A fitted model's guesses for real and hypothetical materials (not simulated directly)

BeRaTeS [R3m] / ML-r2SCAN+rVV10 and r2SCAN / electron polaron mass 0.58 m_e
Ni3Co2 [R-3m, rhombohedral] / ML-DFT (r2SCAN) / states at the Fermi level 0.95 per eV per atom
Ag9Pd2Sr3 [Immm, orthorhombic] / ML-DFT (r2SCAN) / unscreened plasma energy of free electrons 4.56 eV
Pd5Fe3 [Cmmm, orthorhombic] / ML-DFT (r2SCAN) / plasmonic quality −ε1/ε2 at 633 nm 0.31
TlMn(CO3)F [P-6c2] / ML-r2SCAN+U and HSE06 / largest harvesting figure 0.70 GPa
Sn4TeO5 [C2/m, monoclinic] / ML-r2SCAN+rVV10 / hydrostatic bulk modulus 27 GPa
U3Ga2O2 [R-3m] / ML-DFT (r2SCAN) / density 11.3 g/cm³
Ga6HoYSb4Se10 [I23, cubic] / ML-hybrid DFT (HSE06) (remark: 4f levels left out) / predicted least direct gap 1.45 eV